{"compound": "Ti0.52Si0.4Al0.08O0.6N0.9 glass", "method": "ML-r2SCAN+rVV10", "remark": "a learned potential made the glass", "density ρ [g/cm³]": 3.6}
{"compound": "Zr5Sc5Ru6N4", "space_group": "I-43m", "method": "ML-r²SCAN", "shear modulus G [GPa]": 89}
{"compound": "InxAl1−xSb (x = 0.1875)/In0.375Al0.625As0.375Sb0.625 heterojunction (substrate: In0.75Al0.25As(001))", "method": "ML-HSE06 + spin-orbit coupling", "remark": "this method failed a lab check", "conduction-band offset (In0.375Al0.625As0.375Sb0.625 minus In0.1875Al0.8125Sb) [eV]": 0.0}
{"compound": "triclinic BaCo2GeO6", "space_group": "P-1, no. 2", "method": "ML-r2SCAN+U and HSE06", "ε_inf": 4.0}
{"compound": "tetragonal Sc3VO", "space_group": "P4/mmm, no. 123", "method": "ML-r²SCAN", "E_f [eV per atom]": -1.2}
{"compound": "monoclinic V4W5Mo (112)", "space_group": "C2/m, no. 12", "method": "ML-r2SCAN+rVV10", "workfunction [eV]": 4.9}
{"compound": "NaTaO3/SrTiO3 heterojunction (substrate: SrTiO3(001))", "method": "an ML model of a dielectric-dependent hybrid + spin-orbit coupling", "remark": "this method failed a lab check", "conduction-band offset (SrTiO3 minus NaTaO3) [eV]": -0.4}
{"compound": "LaCo5 on diamond(110)", "method": "ML-r²SCAN", "energy per unit interface area [J m⁻²]": 3.6}